Approximate values: calculated results with some random noise added.

In this work, the binding energy (positive if they attract) (Hf_Al(+1) + H_i(+1) → Hf_Al–H_i(+2)) for the Hf–H complex (Hf_Al–H_i) in α-aluminum(III) oxide (R-3c, #167) at the approximate DFT-r2SCAN level is -0.44 eV.
Applied to the Mg–Zn complex (Mg_Ga–Zn_Ga) in zinc-blende gallium monophosphide, approximate DFT-r2SCAN gives the binding energy (positive if they attract) (Mg_Ga(-1) + Zn_Ga(-1) → Mg_Ga–Zn_Ga(-2)) as -0.69 eV.
This section concerns the F–Hf complex (F_O–Hf_La) in A-lanthanum sesquioxide, whose binding energy (positive if they attract) (F_O(+1) + Hf_La(+1) → F_O–Hf_La(+2)) in approximate DFT-HSE06 is about -0.1 eV.
For Hf on Al's site next to a vacancy of La in rhombohedral LaAlO3 (R-3c), approximate DFT-HSE06 gives the binding energy (positive if they attract) (Hf_Al(+1) + v_La(-3) → Hf_Al–v_La(-2)) as 0.63 eV.
For the binding energy (positive if they attract) (Al_Si(-1) + Ni_i(0) → Al_Si–Ni_i(-1)) of the Al–Ni complex (Al_Si–Ni_i) in elemental silicon-I, approximate DFT-r2SCAN yields about 0.2 eV.
Approximate DFT-r2SCAN binding energy (positive if they attract) (C_O(+6) + Zn_In(-1) → C_O–Zn_In(+5)) for the C–Zn complex (C_O–Zn_In) in bixbyite diindium trioxide (Ia-3, #206) (remark: C_O–Zn_In(+5) may not be converged; C_O(+6) may not be converged): about 4.4 eV.
Property: binding energy (positive if they attract) (Fermi level at the valence band's top); system: Si on Al's site next to a vacancy of O in rhombohedral LaAlO3 (R-3c); approximate DFT-HSE06 value: 0.0 eV.
With the approximate DFT-HSE06 functional, the binding energy (positive if they attract) (S_O(0) + F_i(0) → S_O–F_i(0)) for the S–F complex (S_O–F_i) in alpha-quartz silicon(IV) oxide (P3_221, #154) (remark: F_i can rearrange into a lower defect) works out to about 2.1 eV.
Within approximate DFT-HSE06, the binding energy (positive if they attract) (C_O(+2) + Mg_Zr(-2) → C_O–Mg_Zr(0)) for C on O's site next to Mg on Zr's site in monoclinic ZrO2 (P21/c) comes to 1.75 eV.
Evaluating the binding energy (positive if they attract) (Fermi level at mid-gap) for the Sn–vacancy complex (Sn_Ge–v_Si) in zinc-blende SiGe (F-43m, #216, an ordered alloy) (remark: Sn_Ge(0) can rearrange into a lower defect) with approximate DFT-HSE06 gives about 0.9 eV.
Within approximate DFT-r2SCAN, the binding energy (positive if they attract) (Cl_O(+1) + Nb_Zr(0) → Cl_O–Nb_Zr(+1)) for the Cl–Nb complex (Cl_O–Nb_Zr) in monoclinic zirconium(IV) oxide comes to 0.25 eV.
Going by approximate DFT-HSE06, the binding energy (positive if they attract) (Fermi level at mid-gap) for the B–F complex (B_Si–F_O) in sinoite (disilicon dinitride oxide) should be 2.58 eV.
We report the approximate DFT-r2SCAN binding energy (positive if they attract) (Ge_Al(+1) + Zr_Al(+1) → Ge_Al–Zr_Al(+2)) for the Ge–Zr complex (Ge_Al–Zr_Al) in α-aluminum(III) oxide as -0.68 eV.
Going by approximate DFT-HSE06, the binding energy (positive if they attract) (Sc_Si(0) + O_i(0) → Sc_Si–O_i(0)) for the Sc–O complex (Sc_Si–O_i) in 4H-carborundum should be 1.49 eV.
We report the approximate PBE0 binding energy (positive if they attract) (Sc_Zr(-1) + Si_Zr(0) → Sc_Zr–Si_Zr(-1)) for the Sc–Si complex (Sc_Zr–Si_Zr) in baddeleyite (zirconium(IV) oxide) as 0.35 eV.
For the binding energy (positive if they attract) (Hf_Ga(+1) + Mg_Ga(-1) → Hf_Ga–Mg_Ga(0)) of the Hf–Mg complex (Hf_Ga–Mg_Ga) in monoclinic gallium sesquioxide, approximate DFT-r2SCAN yields about 0.8 eV.
What does approximate DFT-HSE06 give for the binding energy (positive if they attract) (Fermi level at the conduction band's bottom) of the Ta–Y complex (Ta_Hf–Y_Hf) in hafnium zirconate (Pc, #7, an ordered alloy) (remark: some electrons of Ta_Hf–Y_Hf(-5) may be the host's own; Ta_Hf–Y_Hf(-5) may not be converged; some electrons of Ta_Hf(-4) may be the host's own)? -0.3 eV.
